Machine-learning estimates, not calculations

Compound	Space group	System	Theory	Result
zinc-blende ZnS	-	(C_Zn–Mg_Zn) defect complex	surrogate HSE06	E_b (neutral pair from neutral constituents, positive = bound) 0.32 eV
alpha-quartz silicon dioxide	P3₂21	(Li_Si–O_Si) defect complex	ML-predicted HSE06	E_b (Li_Si′′ + O_Si× -> (Li_Si-O_Si)′′, positive = bound) 2.47 eV
Si2N2O	Cmc21	Ge on Si's site next to a vacancy of N	surrogate HSE06	E_b (E_F = E_v + E_g/2, positive = bound) 1.33 eV
4H-silicon carbide	-	vacancy-mediated potassium diffusion on the carbon sublattice, q=+1	estimated r2SCAN	migration barrier 4.37 eV